Within ML-r²SCAN shifted to the HSE06 gap, Rb$_{4}$IrO$_{4}$ (#12) is found to have a Δn(589 nm) of 0.33.
Ag2MgS2 (P21) was studied in ML-r²SCAN shifted to the HSE06 gap, where its Δn(589 nm) equals 0.086.
Within ML-r²SCAN+rVV10 shifted to the HSE06 gap, Cs$_{3}$KCu$_{4}$Sb$_{4}$ (#51) is found to have a Δn(589 nm) of 1.08.
Within ML-r²SCAN shifted to the HSE06 gap, Ca$_{3}$In$_{3}$Ga$_{2}$SbS$_{10}$ (#19) is found to have a Δn(589 nm) of 0.209.
K$_{2}$SrBr$_{4}$ (#55) was studied in ML-r²SCAN+rVV10 shifted to the HSE06 gap, where its Δn(589 nm) equals 0.0097.
Within ML-r²SCAN+rVV10 shifted to the HSE06 gap, C$_{5}$H$_{8}$Hf$_{4}$O$_{6}$ (#2) is found to have a Δn(589 nm) of 0.155.
Cs3NaP2O7 (C2221) was studied in ML-r²SCAN shifted to the HSE06 gap, where its Δn(589 nm) equals 0.0086.
BaSr$_{3}$Sc$_{4}$Cu$_{4}$Te$_{4}$Se$_{8}$ (#2) was studied in an ML model of an independent-particle absorption spectrum (r²SCAN+rVV10, shifted to HSE06's gap), where its Δn(589 nm) equals 0.33.
Within ML-r²SCAN+rVV10 shifted to the HSE06 gap, RbK2NaCl4 (P2/m) is found to have a Δn(589 nm) of 0.0032.
Within ML-r²SCAN shifted to the HSE06 gap, SrAl2Ge2O8 (P-3) is found to have a Δn(589 nm) of 0.0106.
Sr$_{5}$Te$_{4}$S (#139) was studied in ML-r²SCAN shifted to the HSE06 gap with spin–orbit coupling, where its Δn(589 nm) equals 0.0075.
Within ML-r²SCAN shifted to the HSE06 gap with spin–orbit coupling, CsKSrF$_{4}$ (#4) is found to have a Δn(589 nm) of 0.0055.